At the ML-r2SCAN+rVV10 level, amorphous As₇Se₇₁Te₂₂ (remark: a learned potential made the glass) shows a Young's modulus E of 14.2 GPa.

According to ML-r2SCAN+rVV10 with HSE06 band edges, Se vacancy in KSe (C2/m) (in the growth that favours it most) (remark: further charges may be stable) has a midgap formation energy of 0.30 eV.

At the ML-r2SCAN+rVV10 level, a dilute Au solute in Sb (R-3m) shows a solution enthalpy referenced to the pure solute element of 0.64 eV.

According to ML-r2SCAN+rVV10 with HSE06 band edges, Ba₃MgNb₂O₉ (101̄2) [P3̄m1] grown on Cu₃TaS₄ (110) [P4̄3m] has a band offset VBM(Ba₃MgNb₂O₉) − VBM(Cu₃TaS₄) of -1.99 eV.

According to ML-DFT (r2SCAN), the (0001) surface of Pd3Sn2S2 (R-3m) has an E_surf of 0.40 J m⁻².

According to ML-r2SCAN+rVV10, averaged at 300 K, As₂GeO₇ (Pnn2, no. 34) has a mean hole effective mass mh* of 6.3 m0.

At the ML-DFT (r2SCAN) level, amorphous Al₀.₅₂Zr₀.₃₇Si₀.₁₁O₁.₇₄ (remark: a learned potential made the glass) shows an εs of 13.0.

According to ML-r2SCAN+rVV10, amorphous Ge₁₇Se₂₇Te₅₆ (remark: a learned potential made the glass) has a Young's modulus E of 17.3 GPa.

At the ML-DFT (r2SCAN) level, Mg6PtCu5 (Cmmm) shows a ħω_p of 7.32 eV.

According to ML-r2SCAN with HSE06's shift, amorphous La₀.₅Nb₀.₂₉Ti₀.₂₁O₁.₈₉₅ (remark: a learned potential made the glass; this method failed a lab check) has a predicted E_Tauc of 4.58 eV.

At the ML-DFT (r2SCAN) level, Cr₉HoMn₂Se₃ (I4mm, no. 107) shows a G of 47.4 GPa.

According to ML-r2SCAN with hybrid band edges, amorphous La₀.₅Y₀.₅O₁.₂₉N₀.₁₄/GaN (remark: a learned potential made the glass; this method failed a lab check) has a band offset CBM(La₀.₅Y₀.₅O₁.₂₉N₀.₁₄) − CBM(GaN) of 1.25 eV.